According to ML-DFT-HSE06, Na2MnTe2 (space group Ibam, no. 72) has an estimated energy band gap of 2.93 eV.
At the ML-HSE06+D3 level, ZnIn2Se4 (space group R-3m, no. 166) shows an estimated energy band gap of 0.89 eV.
At the ML-GW (G₀W₀@r2SCAN) level, Li2Si3PtO8 (space group P21) shows an estimated energy band gap of 5.32 eV.
At the ML-DFT-HSE06 level, Sr3LaSb4O10 (space group Pm, no. 6) shows an estimated energy band gap of 0.00 eV.
According to ML-DFT-HSE06, RhZn24V15O64 (space group Cm, no. 8) has an estimated energy band gap of 2.35 eV.
According to ML-DFT-HSE06, Rb2HfI2Br4 (space group C2/m, no. 12) has an estimated energy band gap of 3.64 eV.
According to ML-DFT-HSE06, KNaMgSiS4 (space group P21212) has an estimated energy band gap of 4.31 eV.
According to ML-DFT-HSE06, ScSn2V3(AsO4)6 (space group P1, no. 1) has an estimated energy band gap of 3.12 eV.
At the ML-GW (G₀W₀@r2SCAN) level, Ba4Ta2O9 (space group P21, no. 4) shows an estimated energy band gap of 5.82 eV.
According to ML-DFT-HSE06, C5H5Br2N (space group Pca21, no. 29) has an estimated energy band gap of 3.64 eV.
According to ML-DFT-HSE06, Zn8TeSe2S5 (space group I-4, no. 82) has an estimated energy band gap of 2.74 eV.
At the ML-DFT-HSE06 level, Na6Ga2PbO7 (space group P-1) shows an estimated energy band gap of 3.74 eV.
At the ML-G0W0 with spin-orbit coupling level, B2Ge3Se2 (space group P21, no. 4) shows an estimated energy band gap of 1.24 eV.
According to ML-G0W0 with spin-orbit coupling, CdGa4Sb4S (space group R3, no. 146) has an estimated energy band gap of 0.73 eV.
At the ML-DFT-HSE06 level, Co2O(AsO4) (space group Pnnm, no. 58) shows an estimated energy band gap of 1.46 eV.
At the ML-DFT-HSE06 level, NbW3S8 (space group P2/m, no. 10) shows an estimated energy band gap of 0.00 eV.
At the ML-DFT-HSE06 level, B9H11Cl3N2O3 (space group P-1, no. 2) shows an estimated energy band gap of 5.05 eV.
At the ML-DFT-HSE06 level, LiScPdSn (space group F-43m, no. 216) shows an estimated energy band gap of 0.50 eV.
According to ML-DFT-HSE06, Gd7ScTe12O48 (space group R3, no. 146) has an estimated energy band gap of 4.02 eV.
According to ML-DFT-HSE06, Ba3(AsO4)2 (space group P21/c, no. 14) has an estimated energy band gap of 6.03 eV.
At the ML-HSEsol level, LaSi2SbAu11 (space group C2, no. 5) shows an estimated energy band gap of 0.00 eV.
At the ML-DFT-HSE06 level, MgScAsF2 (space group P63mc) shows an estimated energy band gap of 1.74 eV.
At the ML-DFT-HSE06 level, PbSnGeBr6 (space group P42nm, no. 102) shows an estimated energy band gap of 2.55 eV.
According to ML-DD-RSH-CAM with spin-orbit coupling, La4In4Te9Se3 (space group Cc, no. 9) has an estimated energy band gap of 1.81 eV.
At the ML-DD-r2SCANH with spin-orbit coupling level, HfMg3Ga2Te2As2S3 (space group P-1) shows an estimated energy band gap of 1.42 eV.
According to ML-DD-RSH-CAM with spin-orbit coupling, TiSn2O6 (space group Pmn21, no. 31) has an estimated energy band gap of 4.75 eV.
At the ML-HSE06+D3 level, Te3SeO8 (space group P-1, no. 2) shows an estimated energy band gap of 4.02 eV.
At the ML-DFT-HSE06 level, Cu2Ta2O7 (space group P-1, no. 2) shows an estimated energy band gap of 3.59 eV.
At the ML-DFT-HSE06 level, LuAuSb (space group F-43m, no. 216) shows an estimated energy band gap of 0.00 eV.
At the ML-DFT-HSE06 level, KAl3Ge3Pd10(PdH)2 (space group Cc, no. 9) shows an estimated energy band gap of 0.00 eV.
According to ML-DFT-HSE06, Cs2SeF6 (space group P-3m1, no. 164) has an estimated energy band gap of 5.56 eV.
According to ML-DFT-HSE06, Al3InBAsN4 (space group Pmn21) has an estimated energy band gap of 2.16 eV.